Machine-learning estimates, not calculations

bixbyite In2O3, Cr interstitial beside a missing O atom
functional: surrogate HSE06
binding energy in the neutral charge state: 0.94 eV

3C-SiC, Ge on Si's site next to interstitial H
functional: estimated HSE06
energy lowering upon pairing, Ge_Si(0) + H_i(+1) → Ge_Si–H_i(+1): 0.13 eV

diamond cubic Si [Fd-3m], Sb_Si substitution next to zinc on the silicon site
functional: ML-predicted HSE06
defect-pair binding energy for Sb_Si(+1) + Zn_Si(-2) → Sb_Si–Zn_Si(-1): 1.2 eV

2H-MoS2 [P63/mmc], one Be atom in place of a host Mo atom adjacent to the B_Mo substitutional defect
functional: ML-estimated HSE06
fixed-charge binding energy for B_Mo(-1) + Be_Mo(0) → B_Mo–Be_Mo(-1): 0.86 eV

rock-salt MgO, K substituting for Mg immediately neighbouring the F_O substitutional defect
functional: estimated HSE06
binding energy with pair and constituents neutral: 6.73 eV

wurtzite GaN, nearest-neighbour pair of an interstitial Ga atom and a single C interstitial
functional: ML-predicted HSE06
pair binding energy at total charge +1: 2.34 eV

In0.5Ga0.5As, with In and Ga in alternate (001) planes (the real alloy is mostly random), Li on In's site next to Ti on In's site
functional: estimated HSE06
binding energy for all-neutral constituents: 0.99 eV

zinc-blende AlAs [F-43m], fluorine atom occupying an arsenic site paired with an extra, interstitial hydrogen atom
functional: ML-HSE06
binding energy of the neutral pair: 2.25 eV

beta-Si3N4, C_Si-Sn_Si pair
functional: ML-HSE06
binding energy at E_F = mid-gap: 0.45 eV

ceria (CeO2), Sr on Ce's site next to interstitial Cu
functional: ML-estimated HSE06
binding energy of the -1 complex: 0.66 eV

zinc-blende BAs, first-neighbour pair formed by the Li-on-B substitution and O at an interstitial site
functional: estimated HSE06
binding energy, neutral complex from neutral partners: 1.09 eV

β-Ga2O3 [C2/m], one Cu atom in an interstitial position in the first coordination shell of In substituting for Ga
functional: ML-predicted HSE06
energy lowering upon pairing, In_Ga(0) + Cu_i(-1) → In_Ga–Cu_i(-1): 0.26 eV

cuprite Cu2O, aluminum atom occupying a copper site next to antimony at a copper site
functional: surrogate HSE06
binding energy (positive if they attract) (Al_Cu(+1) + Sb_Cu(+1) → Al_Cu–Sb_Cu(+2)): 0.01 eV

α-quartz SiO2, B on Si's site next to Hf on Si's site
functional: ML-HSE06
binding energy (positive if they attract) (B_Si(-1) + Hf_Si(0) → B_Si–Hf_Si(-1)): 0.31 eV

HfO2 [Pca21], W on Hf's site next to interstitial C
functional: ML-predicted HSE06
pair binding energy (W_Hf(+1) + C_i(0) → W_Hf–C_i(+1)): 1.41 eV

wurtzite ZnO, substitutional S on the O sublattice next to a F atom at an interstitial site
functional: estimated HSE06
charge-conserving binding energy for S_O(0) + F_i(+1) → S_O–F_i(+1): 1.62 eV

α-Al2O3 [R-3c], single O vacancy with P occupying one O site as its nearest neighbour
functional: ML-estimated HSE06
binding energy of the +7 complex: -2.43 eV

monoclinic ZrO2, first-neighbour pair formed by the N_O substitutional defect and one Cr atom in an interstitial position
functional: ML-estimated HSE06
binding energy (positive if they attract) (N_O(+5) + Cr_i(+3) → N_O–Cr_i(+8)): -1.91 eV

alpha-SnO, nearest-neighbor pair of a copper atom at an interstitial site and tantalum replacing a tin atom
functional: ML-predicted HSE06
binding energy with the Fermi level at the conduction band's bottom: -0.11 eV

diamond (C), B on C's site next to Ga on C's site
functional: surrogate HSE06
equilibrium binding energy at the conduction band's bottom: -2.74 eV

zinc-blende InP [F-43m], complex of a B_In substitution and interstitial Mn
functional: ML-predicted HSE06
pair binding energy at total charge +1: 0.45 eV

Hf0.5Zr0.5O2 in hafnia's polar orthorhombic form, with Hf and Zr in alternate (001) planes, Cd on Zr's site next to N on O's site
functional: estimated HSE06
energy lowering upon pairing, Cd_Zr(-2) + N_O(-1) → Cd_Zr–N_O(-3): -0.34 eV

cubic BN, Be on B's site next to interstitial Cr
functional: ML-predicted HSE06
binding energy at E_F = the valence band's top: 2.22 eV

wurtzite AlN [P63mc], In on Al's site next to Te on N's site
functional: ML-predicted HSE06
binding energy for In_Al(0) + Te_N(+3) → In_Al–Te_N(+3): 0.28 eV